Fe4Ni2Pt (space group P2/m) was studied in ML-DFT-r2SCAN, where its Im ε_inter at ħω = 3 eV equals 15.3.

PbGeCl2 (space group R3m) was studied in ML-r2SCAN+rVV10 shifted to the HSE06 gap, where its n_o(589 nm) equals 2.73.

Within ML-r2SCAN with HSE06 band edges, a NbIr₃ contact on In₂AsP (110) (remark: this method failed a lab check) is found to have a hole barrier height of 0.79 eV.

Within ML-r2SCAN+rVV10, KTl₂CdAs₄IO₈ (space group P3m1, trigonal) is found to have a universal anisotropy of 1.73.